Values estimated by a neural network for possibly hypothetical materials (not first-principles results).

With ML-r2SCAN, we obtain for As5Rh5V4 (space group I-4) a hole eff. mass of 2.1 m₀.
Calculations on Ag2CdSe2SiTe2 (space group C2) with ML-r²SCAN+rVV10 yield a hole eff. mass of 0.7 m₀.
With ML-r²SCAN+rVV10, we obtain for H4C3SNO (space group Pbca) a hole eff. mass of 4 m₀.
With ML-r²SCAN+rVV10, we obtain for ordered Mg2PI0.5Br0.5 (space group I-42m) a hole eff. mass of 1.7 m₀.
Calculations on Cs4Mg3In3Ag5F24 (space group C2/c) with ML-r2SCAN yield a hole eff. mass of 24 m₀.
With ML-r2SCAN, we obtain for NbO6SbZn (space group P-31c) a hole eff. mass of 2.7 m₀.
With ML-r²SCAN+rVV10, we obtain for AgBr3Zn (space group C2/m) a hole eff. mass of 1.9 m₀.
Calculations on Cs2O8PdS2 (space group P-1) with ML-r2SCAN yield a hole eff. mass of 15 m₀.
With ML-HSE06 with spin-orbit coupling where it matters, averaged at 300 K, over all directions, we obtain for AlGa2P3 (space group P1) an average hole effective mass (HSE06) of 0.5 m₀.
Calculations on BiNaPbS4 (space group P21) with ML-r²SCAN+rVV10 yield a hole eff. mass of 1.0 m₀.
Calculations on Ca2O6SrU (space group Fm-3m) with ML-r2SCAN yield a hole eff. mass of 2.0 m₀.
Calculations on Cr2IrO12SbSc2 (space group P312) with ML-r²SCAN+U yield a hole eff. mass of 4 m₀.
With ML-r²SCAN+rVV10, we obtain for SrCa2Se3 (space group Immm) a hole eff. mass of 0.7 m₀.
Calculations on BBiS4Sr (space group P21/m) with ML-r2SCAN yield a hole eff. mass of 1.1 m₀.
With ML-r²SCAN+rVV10, we obtain for C4H12N2S2Zn (space group C2/c) a hole eff. mass of 6 m₀.
Calculations on Ag8As3Se13Y3 (space group P2/m) with ML-r²SCAN+rVV10 yield a hole eff. mass of 0.4 m₀.
With ML-r²SCAN+rVV10, we obtain for AlIn2LaTe6 (space group P-1) a hole eff. mass of 0.8 m₀.
Calculations on Li3In2H17C6Br2 (space group P212121) with ML-r²SCAN+rVV10 yield a hole eff. mass of 11 m₀.
With ML-r²SCAN+rVV10, we obtain for RbCaRhCl6 (space group P312) a hole eff. mass of 13 m₀.
With ML-r²SCAN+rVV10, averaged at 300 K, we obtain for Mg2OF2 (space group R-3m) an average effective mass of holes of 4 m₀.
With ML-r²SCAN+rVV10, we obtain for ordered Rb1.5Cs0.5AuBi (space group Pm) a hole eff. mass of 2.0 m₀.
With ML-r²SCAN+rVV10, we obtain for Rb2PbCdCl6 (space group Fm-3m) a hole eff. mass of 0.7 m₀.
With ML-r²SCAN+U, we obtain for MnO6Y2Zn (space group P21/c) a hole eff. mass of 2.6 m₀.
With ML-r2SCAN, we obtain for Sc7V8MoO32 (space group C2) a hole eff. mass of 15 m₀.
Calculations on Cs2O7Sc4 (space group R-3) with ML-r2SCAN yield a hole eff. mass of 3.2 m₀.
With ML-r2SCAN, we obtain for calcium metaniobate (space group P21/c) a hole eff. mass of 6 m₀.
Calculations on Er3PrS6 (space group P21/m) with ML-r2SCAN yield a hole eff. mass of 0.7 m₀.
Calculations on GaAlV2O8 (space group P-31m) with ML-r²SCAN+rVV10, averaged at 300 K yield an average effective mass of holes of 2.3 m₀.
Calculations on BaCoO4SrZn (space group Cmmm) with ML-r²SCAN+U yield a hole eff. mass of 2.8 m₀.
Calculations on BBaGaS4 (space group P21/m) with ML-r²SCAN+rVV10 yield a hole eff. mass of 1.0 m₀.
With ML-r²SCAN+rVV10, we obtain for La2GaN3 (space group C2/c) a hole eff. mass of 1.3 m₀.
Calculations on InSnTaO6 (space group P321) with ML-r2SCAN yield a hole eff. mass of 6 m₀.